Estimated by a model fitted to DFT

Q: What does estimated r2SCAN+rVV10 give for ScGe(111) (Cmcm) deposited on Zr3Si(100) (P42/n)?
A: The work of interfacial separation is 2.62 J m⁻².

Q: What does estimated r2SCAN+rVV10 give for Pm-3m ScPt3(111) on P6222 NbGe2(10-10)?
A: The work of interfacial separation is 3.2 J m⁻².

Q: What does estimated r2SCAN+rVV10 give for TiAl(001) (P4/mmm) deposited on NbIr3(110) (Pm-3m)?
A: The work of interfacial separation is 6.4 J m⁻².

Task: estimate the estimated r2SCAN+rVV10 result for P63/mmc LiO(11-20) on Pmc21 AlGaN2(100) [wurtzite (11-20)].
Answer: work of interfacial separation 1.75 J m⁻²

Q: What does estimated r2SCAN+rVV10 give for Dy(0001) (P63/mmc) deposited on NiAl(110) (Pm-3m)?
A: The work of interfacial separation is 2.9 J m⁻².

Task: estimate the estimated r2SCAN+rVV10 result for Ti2O(01-11) (P-3m1) deposited on HoTl(110) (Pm-3m).
Answer: work of interfacial separation 2.41 J m⁻²

Q: What does estimated r2SCAN+rVV10 give for Pd4S(001) (P-421c) deposited on BN(0001) (P63/mmc) (remark: this method failed a lab check: work of separation)?
A: The work of interfacial separation is 0.76 J m⁻².

Q: What does estimated r2SCAN+rVV10 give for Pm-3m NdB6(111) on P-3m1 MgBr2(0001) (remark: this method failed a lab check: work of separation)?
A: The work of interfacial separation is 0.29 J m⁻².

Q: What does estimated r2SCAN+rVV10 give for LaNi2(110) (Fd-3m) deposited on TeO3(01-12) (R-3c) (remark: this method failed a lab check: work of separation)?
A: The work of interfacial separation is 5.11 J m⁻².

Task: estimate the estimated r2SCAN+rVV10 result for Na2HgO2(001) (I4/mmm) deposited on CaO(100) (Fm-3m).
Answer: work of interfacial separation 1.32 J m⁻²

Task: estimate the estimated r2SCAN+rVV10 result for AgAlSe2(101) (I-42d) deposited on LaOF(100) (P4/nmm).
Answer: work of interfacial separation 1.01 J m⁻²

Q: What does estimated r2SCAN+rVV10 give for CaS(100) (Fm-3m) deposited on KH(110) (Fm-3m)?
A: The work of interfacial separation is 0.45 J m⁻².

Q: What does estimated r2SCAN+rVV10 give for I4/mmm ZrAl3(101) on Fm-3m LiI(110) (remark: this method failed a lab check: work of separation)?
A: The work of interfacial separation is 0.44 J m⁻².

Q: What does estimated r2SCAN+rVV10 give for Pt2B(10-10) (P63/mmc) deposited on B13C2(01-12) (R-3m)?
A: The work of interfacial separation is 3.65 J m⁻².

Q: What does estimated r2SCAN+rVV10 give for InTe(111) (Fm-3m) deposited on Ti2O3(0001) (R-3c)?
A: The work of interfacial separation is 1.54 J m⁻².

Task: estimate the estimated r2SCAN+rVV10 result for SnSe(100) (Pnma) deposited on InF3(01-12) (R-3c).
Answer: work of interfacial separation 0.27 J m⁻²

Task: estimate the estimated r2SCAN+rVV10 result for Nb3Si(110) (P42/n) deposited on Nb5N6(10-12) (P63/mcm).
Answer: work of interfacial separation 4.75 J m⁻²

Q: What does estimated r2SCAN+rVV10 give for Fm-3m Au(110) on Fddd Ag2SeO4(011) (remark: this method failed a lab check: work of separation)?
A: The work of interfacial separation is 1.22 J m⁻².

Q: What does estimated r2SCAN+rVV10 give for Re(0001) (P63/mmc) deposited on ScB2(11-20) (P6/mmm)?
A: The work of interfacial separation is 4.56 J m⁻².

Q: What does estimated r2SCAN+rVV10 give for Fm-3m Th(110) on R-3m Sr2NI(10-14) (remark: this method failed a lab check: work of separation)?
A: The work of interfacial separation is 1.11 J m⁻².

Task: estimate the estimated r2SCAN+rVV10 result for C2/m NbSb2(10-1) on P6/mmm LaCu2(0001).
Answer: work of interfacial separation 2.03 J m⁻²

Q: What does estimated r2SCAN+rVV10 give for Ni3S2(10-11) (R32) deposited on CoAl(111) (Pm-3m)?
A: The work of interfacial separation is 2.87 J m⁻².

Q: What does estimated r2SCAN+rVV10 give for Sn(100) (I41/amd) deposited on PtCoO2(0001) (R-3m)?
A: The work of interfacial separation is 4.21 J m⁻².

Task: estimate the estimated r2SCAN+rVV10 result for Ce(001) on WO2(111) (tugarinovite structure) (remark: this method has passed no lab check, and failed one on pairs that react).
Answer: work of separation (WoS) 2.63 J m⁻²